Estimates for ideal, clean interfaces

At the estimated r2SCAN+rVV10 level, cubic Nb3Sn(110)/monoclinic ScNbO4(010) (remark: this method failed a lab check: work of separation) shows a work per unit area to separate the interface into two free surfaces of 1.85 J/m^2.

According to estimated r2SCAN+rVV10, tetragonal MoSi2(001)/orthorhombic BaSiO3(001) (remark: this method failed a lab check: work of separation) has a work per unit area to separate the interface into two free surfaces of 0.9 J/m^2.

At the estimated r2SCAN+rVV10 level, tetragonal Ni2B(101)/half-Heusler YPtSb(100) (remark: this method failed a lab check: work of separation) shows a work per unit area to separate the interface into two free surfaces of 2.49 J/m^2.

At the estimated r2SCAN+rVV10 level, cubic CdSe(110)/tetragonal Ca2ZnN2(001) shows a work per unit area to separate the interface into two free surfaces of 0.63 J/m^2.

According to estimated r2SCAN+rVV10, P-3m1 Sb2Te(0001) on R-3m Sr2NBr(10-11) (remark: this method failed a lab check: work of separation) has a work per unit area to separate the interface into two free surfaces of 0.38 J/m^2.

At the estimated r2SCAN+rVV10 level, SiO2(100) (P43212)/rhombohedral La2GeI2(0001) shows a work per unit area to separate the interface into two free surfaces of 0.51 J/m^2.

At the estimated r2SCAN+rVV10 level, cubic AcH2(111)/cubic GaAs(111)A (remark: this method failed a lab check: work of separation) shows a work per unit area to separate the interface into two free surfaces of 1.51 J/m^2.

According to estimated r2SCAN+rVV10, hexagonal WC(10-10)/monoclinic Y2SiO5(10-1) (remark: this method failed a lab check: work of separation) has a work per unit area to separate the interface into two free surfaces of 0.91 J/m^2.

According to estimated r2SCAN+rVV10, hexagonal LaCu2(0001)/orthorhombic Cd2GeAs4(100) (remark: this method failed a lab check: work of separation) has a work per unit area to separate the interface into two free surfaces of 1.79 J/m^2.

According to estimated r2SCAN+rVV10, tetragonal NbP(001)/C15 YNi2(100) has a work per unit area to separate the interface into two free surfaces of 3.61 J/m^2.

At the estimated r2SCAN+rVV10 level, I4/mmm HfH2(112) on Pca21 ZrO2(100) (remark: this method failed a lab check: work of separation) shows a work per unit area to separate the interface into two free surfaces of 1.54 J/m^2.

At the estimated r2SCAN+rVV10 level, tetragonal CoSn2(101)/β-TeO3(01-12) (remark: this method failed a lab check: work of separation) shows a work per unit area to separate the interface into two free surfaces of 2.49 J/m^2.

At the estimated r2SCAN+rVV10 level, rock-salt NiO(100)/perovskite KMgH3(110) shows a work per unit area to separate the interface into two free surfaces of 0.71 J/m^2.

At the estimated r2SCAN+rVV10 level, orthorhombic Ta5B6(010)/orthorhombic Ti3B4(001) shows a work per unit area to separate the interface into two free surfaces of 5.23 J/m^2.

At the estimated r2SCAN+rVV10 level, orthorhombic HfTe5(010)/orthorhombic Cs2Se3(110) (remark: this method failed a lab check: work of separation) shows a work per unit area to separate the interface into two free surfaces of 0.25 J/m^2.

At the estimated r2SCAN+rVV10 level, rhombohedral NiS(11-20)/bcc W(110) shows a work per unit area to separate the interface into two free surfaces of 3.58 J/m^2.

According to estimated r2SCAN+rVV10, a Ti(0001)/Y-terminated YB2(0001) stack (remark: this method has passed no lab check, and failed one on pairs that react) has a reversible work per unit area to separate the interface into two free surfaces of 2.79 J/m^2.

According to estimated r2SCAN+rVV10, a K(110)/β-gallia-structured Al2O3(100) stack (remark: this method failed a lab check: a work of adhesion's change between two substrates) has a reversible work per unit area to separate the interface into two free surfaces of 0.42 J/m^2.

According to estimated r2SCAN+rVV10, tetragonal CuAl2(101)/cubic ZrOS(110) (remark: this method failed a lab check: work of separation) has a work per unit area to separate the interface into two free surfaces of 1.16 J/m^2.

At the estimated r2SCAN+rVV10 level, trigonal Sc2C(0001)/γ′-Cu3Al(100) shows a work per unit area to separate the interface into two free surfaces of 3.08 J/m^2.

At the estimated r2SCAN+rVV10 level, tetragonal NbPd3(001)/CsCl-type YbIn(111) shows a work per unit area to separate the interface into two free surfaces of 2.88 J/m^2.

According to estimated r2SCAN+rVV10, orthorhombic LaRh(010)/tetragonal Ni3P(110) has a work per unit area to separate the interface into two free surfaces of 2.38 J/m^2.

At the estimated r2SCAN+rVV10 level, rhombohedral NaNO3(0001)/paraelectric BaAl2O4(0001) shows a work per unit area to separate the interface into two free surfaces of 0.63 J/m^2.

According to estimated r2SCAN+rVV10, orthorhombic Ti6Ge5(010)/tetragonal Fe2B(001) has a work per unit area to separate the interface into two free surfaces of 3.95 J/m^2.

At the estimated r2SCAN+rVV10 level, Fm-3m Pb(100) on I4/mmm Pt2Si(101) shows a work per unit area to separate the interface into two free surfaces of 1.86 J/m^2.

According to estimated r2SCAN+rVV10, MoSi2-type TaNi2(112)/bcc Li(100) has a work per unit area to separate the interface into two free surfaces of 2.51 J/m^2.

At the estimated r2SCAN+rVV10 level, bcc Nb(110)/orthorhombic ZrGe2(021) shows a work per unit area to separate the interface into two free surfaces of 3.38 J/m^2.

According to estimated r2SCAN+rVV10, hexagonal Zr(0001)/monoclinic Ta2O5(100) (remark: this method failed a lab check: work of separation) has a work per unit area to separate the interface into two free surfaces of 3.15 J/m^2.

At the estimated r2SCAN+rVV10 level, a Ba(110)/brookite-structured TiO2(110) stack (remark: this method failed a lab check: a work of adhesion's change between two substrates) shows a reversible work per unit area to separate the interface into two free surfaces of 1.99 J/m^2.

At the estimated r2SCAN+rVV10 level, Pm-3m FeNi3(100) on I41/amd YSi2(101) shows a work per unit area to separate the interface into two free surfaces of 4.1 J/m^2.

According to estimated r2SCAN+rVV10, orthorhombic BaAg2(112)/tetragonal FePt(001) has a work per unit area to separate the interface into two free surfaces of 2.16 J/m^2.

At the estimated r2SCAN+rVV10 level, antifluorite Rh2P(111)/cubic Ir(110) shows a work per unit area to separate the interface into two free surfaces of 3.79 J/m^2.